Estimated by a model fitted to DFT

crystal  symmetry  system  theory  remark  result
MgO  Fm-3m  Ge on Mg's site next to interstitial Cl  estimated HSE  shallow levels aren't counted  trap level Et − Ev (2+/3+) 2.18 eV
baddeleyite-type hafnium oxide  -  hafnium interstitial complexed with a lutetium-for-hafnium substitution  ML-estimated HSE  shallow levels aren't counted  trap level Et − Ev (2+/3+) 3.68 eV
alpha-Al2O3  R-3c  C on Al's site next to Sn on Al's site  surrogate HSE  shallow levels aren't counted  trap level Et − Ev (0/+) 4.43 eV
4H-SiC  P63mc  interstitial Cu next to interstitial N  estimated HSE  shallow levels aren't counted  trap level Et − Ev (+/2+) 0.35 eV
low quartz (silica)  -  silicon vacancy complexed with a carbon-for-oxygen substitution  ML-estimated HSE  shallow levels aren't counted  trap level Et − Ev (-/0) 4.58 eV
wurtzite ZnO  P63mc  Cd on Zn's site next to Li on Zn's site  estimated HSE  shallow levels aren't counted  trap level Et − Ev (-/0) 0.9 eV
2H-tungsten diselenide  #194  nitrogen-for-selenium substitution complexed with a lithium-for-tungsten substitution  surrogate HSE  shallow levels aren't counted  trap level Et − Ev (2-/-) 0.81 eV
carbon  #227  interstitial lithium complexed with a substitutional gold atom  estimated HSE  shallow levels aren't counted  trap level Et − Ev (-/0) 2.6 eV
A-lanthanum oxide  -  interstitial hydrogen complexed with a calcium-for-lanthanum substitution  ML-HSE  shallow levels aren't counted  trap level Et − Ev (0/+) 0.61 eV
h-boron nitride  #194  boron vacancy complexed with a barium-for-boron substitution  estimated HSE  shallow levels aren't counted  trap level Et − Ev (3-/2-) 4.86 eV
rutile germanium dioxide  #136  germanium vacancy complexed with a tellurium-for-oxygen substitution  surrogate HSE  shallow levels aren't counted  trap level Et − Ev (3+/4+) 0.55 eV
wurtzite aluminum nitride  -  nitrogen interstitial complexed with a lithium-for-aluminum substitution  ML-estimated HSE  shallow levels aren't counted  trap level Et − Ev (3-/2-) 4.35 eV
diamond cubic silicon  -  substitutional beryllium atom complexed with a substitutional boron atom  surrogate HSE  shallow levels aren't counted  trap level Et − Ev (2-/-) 0.37 eV
wurtzite gallium nitride  #186  potassium-for-gallium substitution complexed with an arsenic-for-gallium substitution  ML-HSE  shallow levels aren't counted  trap level Et − Ev (0/+) 0.74 eV
β-Ga2O3  C2/m  Ag on Ga's site next to Re on Ga's site  ML-HSE  shallow levels aren't counted  trap level Et − Ev (0/+) 2.09 eV
2H-molybdenum disulfide  #194  scandium-for-molybdenum substitution complexed with a fluorine-for-sulfur substitution  ML-predicted HSE  shallow levels aren't counted  trap level Et − Ev (2-/-) 1.2 eV
ceria (CeO2)  Fm-3m  Zr on Ce's site next to a vacancy of Ce  ML-predicted HSE  shallow levels aren't counted  trap level Et − Ev (0/+) 0.96 eV
bixbyite indium oxide  -  nitrogen-for-oxygen substitution complexed with a gallium-for-oxygen substitution  ML-predicted HSE  shallow levels aren't counted  trap level Et − Ev (2+/4+) 1.49 eV
ZB gallium arsenide  -  interstitial vanadium complexed with an iodine-for-arsenic substitution  surrogate HSE  shallow levels aren't counted  trap level Et − Ev (2+/3+) 0.5 eV
monoclinic zirconia  #14  tungsten-for-zirconium substitution complexed with a tin-for-zirconium substitution  ML-HSE  shallow levels aren't counted  trap level Et − Ev (3-/2-) 5.16 eV